## Cr5Rh6Si [Immm]
ML-r2SCAN meta-GGA results
bulk modulus: 198 GPa

## strontium hafnate (SrHfO3) [R-3c], native Sr interstitial, in the growth that favours it most
ML-r2SCAN with HSE06 band edges results
remark: further charges may be stable
E_form (EF at midgap): 3.15 eV

## Ga4SiO8 [C2/m]
ML-GW (G0W0@r2SCAN) results
estimated VBM–CBM gap: 5.48 eV

## amorphous Al2O3 with a crystalline HfTiC2 metal gate, with 2 interfacial O atoms per nm²
ML-r2SCAN meta-GGA results
remark: a learned potential made the glass
work of adhesion Wad for rigid separation: 3.46 J m-2

## In0.1875Al0.8125As0.0625Sb0.9375–In0.4375Al0.5625As0.125Sb0.875 heterointerface, (001) orientation, at the in-plane lattice constant of InP
ML-HSE06+SOC results
remark: this method failed a lab check
VBM of the first layer relative to the second layer: -0.12 eV

## monolayer InSe on Td-MoTe2
ML-r2SCAN+rVV10 with HSE06 band edges results
remark: this method failed a lab check
barrier height ΦBn: 0.73 eV

## amorphous HfSiO4 with a crystalline PtRe metal gate, with 7 interfacial O atoms per nm²
ML-r2SCAN meta-GGA results
remark: a learned potential made the glass
work of adhesion Wad for rigid separation: 1.01 J m-2

## TaSi2 on AlGaN2(000-1)
ML-r2SCAN with HSE06 band edges results
remark: this method failed a lab check
barrier height ΦBn: 0.83 eV